Throughout this document, values are a machine-learned model's estimates of what the named functional would produce, not calculations or measurements. Some random noise has been added.

We report the ML-r2SCAN+rVV10 relaxed separation work (lower of the values for leaving the impurity on the film or on the substrate) for the indium(101)/C49-structured zirconium disilicide (001) interface with 0.73 ML of C (remark: this method has passed no lab check, and failed one on pairs that react) as 1.1 J m-2.
Next is tantalum(110) on molybdenum disilicide-structured molybdenum disilicide (001) with Zr at a dose of 6.5e14 cm^-2 trapped beneath the film (remark: not checked against measurements), where ML-r²SCAN puts the relaxed work of adhesion at 3.20 J m-2.
Checked the ML-r2SCAN+rVV10 work of separation (relaxed separated slabs minus the joined interface, per unit area, with the impurity on its preferred side) for the molybdenum(110)/ζ-Fe2N-structured dimolybdenum carbide (101) junction incorporating 13.0 atoms of Cl per square nanometre (remark: this method has passed no lab check, and failed one on pairs that react) and got 2.7 J m-2.
Going by ML-r²SCAN, the relaxed work of separation (impurity left on the energetically preferred surface) for chromium(110)/A-type sesquioxide-structured lanthanum oxide (0001) with O at a coverage of 1/4 ML between film and substrate (remark: not checked against measurements) should be about 1.48 J m-2.
Applied to titanium dioxide (101) (rutile type) coated with cobalt(0001), with a sheet density of 4.0e14 B atoms per cm² at the boundary (remark: not checked against measurements), ML-r²SCAN gives the work of separation (relaxed separated slabs minus the joined interface, per unit area, with the impurity on its preferred side) as about 1.6 J m-2.
Method: ML-r²SCAN; property: relaxed work of separation (cost per unit area of detaching the film, with the impurity on the more favourable face); structure: the gold(111)/B-terminated rhenium diboride-structured rhenium diboride (0001) interface after the addition of an amount of Cl equivalent to 1/4 ML (remark: not checked against measurements); value: about 0.2 J m-2.
For reference, the ML-r2SCAN+rVV10 work of separation (relaxed separated slabs minus the joined interface, per unit area, with the impurity on its preferred side) for β-YF3-structured yttrium fluoride (111) covered first with 11.8 S atoms per square nanometre and then with indium(101) (remark: this method failed a lab check: a work of adhesion's change between two substrates) is about 0.4 J m-2.
If ML-r²SCAN is used for the potassium(110)/molybdenum disilicide-structured tungsten disilicide (001) junction incorporating 8.9 Cr atoms per square nanometre (remark: not checked against measurements), the resulting relaxed work of separation is 0.7 J m-2.
For a system consisting of an interface holding C at a dose of 1.3e15 cm^-2 between nickel(001) and β-NaFeO2-structured lithium gallate (010) (remark: this method failed a lab check: a work of adhesion's change between two substrates), the ML-r2SCAN+rVV10 relaxed work of adhesion is 1.3 J m-2.
As for the ruthenium(0001)/tugarinovite-structured molybdenum dioxide (100) boundary decorated with Si at 11.0 atoms per nm² (remark: this method has passed no lab check, and failed one on pairs that react), the relaxed work of adhesion with ML-r2SCAN+rVV10 comes out at 2.5 J m-2.
Result for copper(001)/B-terminated aluminium diboride-structured titanium diboride (0001) with 13.9 atoms/nm² of N between film and substrate (remark: not checked against measurements), ML-r²SCAN level, work of separation (relaxed separated slabs minus the joined interface, per unit area, with the impurity on its preferred side): 1.2 J m-2.
The table lists the ML-r2SCAN+rVV10 relaxed separation energy per unit area for the tin(100)/B-terminated aluminium diboride-structured scandium diboride (11-21) junction incorporating S at a coverage of 1.17 ML (remark: this method has passed no lab check, and failed one on pairs that react) as 1.0 J m-2.
The ML-r2SCAN+rVV10 functional places the interfacial work of separation (both surfaces relaxed, impurity retained by the one that binds it more strongly) for orthorhombic perovskite-structured yttrium orthoaluminate (001) coated with chromium(110), with 3/4 ML of Cr at the boundary (remark: this method failed a lab check: a work of adhesion's change between two substrates) at about 2.3 J m-2.
The ML-r²SCAN result for the relaxed film-substrate work of separation of the CuAu(101)/FeB-structured titanium monosilicide (210) junction incorporating 8.9e14 B atoms per square centimetre (remark: not checked against measurements) is 1.90 J m-2.
